Q: What does ML-r2SCAN and r2SCAN+rVV10 give for orthorhombic Hf2O3(SO4) (Pmn21, #31)?
A: The static dielectric constant is 10.9.

Task: estimate the ML-r2SCAN and r2SCAN+rVV10 result for Ca3Sb2Te2S4 (R-3m).
Answer: static dielectric constant 39.5

Q: What does ML-r2SCAN and r2SCAN+rVV10 give for tetragonal Li3Cd2Si2AgSe8 (I-42m, #121)?
A: The static dielectric constant is 8.3.

Task: estimate the ML-r2SCAN0 result for rhombohedral lead aluminate (PbAl2O4) (R-3, #148).
Answer: static dielectric constant 10.0

Q: What does ML-r2SCAN+U give for trigonal copper molybdate (CuMoO4) (P-3m1, #164)?
A: The static dielectric constant is 7.9.

Q: What does ML-r2SCAN meta-GGA give for monoclinic ScMoN3 (C2/m, #12)?
A: The static dielectric constant is 27.3.

Q: What does ML-r2SCAN+U and HSE06 give for Li2FeP4O12 (Pc)?
A: The static dielectric constant is 6.02.

Task: estimate the ML-r2SCANh result for orthorhombic Zn2ZrO4 (Imma, #74).
Answer: static dielectric constant 22.0

Q: What does ML-r2SCAN+U and HSE06 give for rhombohedral SnTiO3 (R3, #146)?
A: The static dielectric constant is 25.7.

Task: estimate the ML-r2SCAN and r2SCAN+rVV10 result for orthorhombic germanium selenide (GeSe) (Pnma, #62).
Answer: static dielectric constant 19.0

Q: What does ML-r2SCANh give for trigonal Ba3Ra3Sc4As4P4 (P31m, #157)?
A: The static dielectric constant is 18.2.

Task: estimate the ML-r2SCAN+U and HSE06 result for rhombohedral KTi3NbO9 (R-3, #148).
Answer: static dielectric constant 31.4

Q: What does ML-r2SCAN+U and HSE06 give for orthorhombic KEu3Ni4F18 (Pnma, #62)?
A: The static dielectric constant is 8.1.

Task: estimate the ML-HSEsol result for GaAsSe (Pnma).
Answer: static dielectric constant 10.0

Task: estimate the ML-DFT-LDA result for monoclinic BaYScZrO6 (P2/m, #10).
Answer: static dielectric constant 29.6

Task: estimate the ML-PBEsol+U result for Sr7Mg3Cd3Ir2O17 (R-3m).
Answer: static dielectric constant 17.4

Q: What does ML-HSE06 hybrid DFT give for tetragonal AcBiO2Te (I4mm, #107)?
A: The static dielectric constant is 80.

Task: estimate the ML-r2SCAN meta-GGA result for PbSbO2Cl (Cmcm).
Answer: static dielectric constant 28.8

Q: What does ML-r2SCAN meta-GGA give for Ta2Zn3In2C3O15 (Pbca)?
A: The static dielectric constant is 20.6.

Q: What does ML-r2SCAN+U and HSE06 give for orthorhombic BaVOF4 (Fdd2, #43)?
A: The static dielectric constant is 10.0.

Task: estimate the ML-r2SCAN+U and HSE06 result for monoclinic NiB2Se4 (C2/c, #15).
Answer: static dielectric constant 9.9

Q: What does ML-r2SCAN and r2SCAN+rVV10 give for triclinic Cs5U2Ag5Se10 (P1, #1)?
A: The static dielectric constant is 10.9.

Task: estimate the ML-r2SCAN meta-GGA result for ZnAs2 (P43212).
Answer: static dielectric constant 12.1

Q: What does ML-r2SCAN meta-GGA give for monoclinic Sr6Sc2Ga4O15 (Cc, #9)?
A: The static dielectric constant is 18.1.